# ML estimates for known or invented materials (not calculations)

[ML-r2SCAN with spin–orbit coupling] Ba9SrCe3Mg2Te18 [R-3c]: conduction spin splitting = 0.0 meV
[ML-r2SCAN with spin–orbit coupling] SrIn2S4 [Fd-3m]: conduction spin splitting = 0.0 meV
[ML-r2SCAN with spin–orbit coupling] SrMg2Si2O7 [Cmcm]: conduction spin splitting = 0.0 meV
[ML-r2SCAN with spin–orbit coupling] Ag2GeF6 [P21/c]: conduction spin splitting = 0.0 meV
[ML-r2SCAN with spin–orbit coupling] Tl2S3 [Cmc21]: conduction spin splitting = 3.2 meV
[ML-r2SCAN with spin–orbit coupling] B10H8CaF4O6 [C2/c]: conduction spin splitting = 0.0 meV
[ML-r2SCAN with spin–orbit coupling] C8H8Cd2N16 [P21/c]: conduction spin splitting = 0.0 meV
[ML-r2SCAN with spin–orbit coupling] RbSr2LiAlBO6 [C2/m]: conduction spin splitting = 0.0 meV
[ML-r2SCAN with spin–orbit coupling] Mn4Tl2Se3I18 [P-1]: conduction spin splitting = 0.0 meV
[ML-r2SCAN with spin–orbit coupling] C10H15LaNO9P2 [P-1]: conduction spin splitting = 0.0 meV
[ML-r2SCAN with spin–orbit coupling] Mg6Zn8In3Ag3Te8Se12 [C2/m]: conduction spin splitting = 0.0 meV
[ML-r2SCAN with spin–orbit coupling] Ga4Te2Se2I3Br [Pm]: conduction spin splitting = 5.2 meV
[ML-r2SCAN with spin–orbit coupling] Sn2(OH)2BrCl [Cm]: conduction spin splitting = 16.3 meV
[ML-r2SCAN with spin–orbit coupling] BaSn4(AsO4)6 [R-3]: conduction spin splitting = 0.0 meV
[ML-r2SCAN with spin–orbit coupling] Be4(CN2)N2 [Pnma]: conduction spin splitting = 0.0 meV
[ML-r2SCAN with spin–orbit coupling] Sr(PF6)(BF4) [Pnma]: conduction spin splitting = 0.0 meV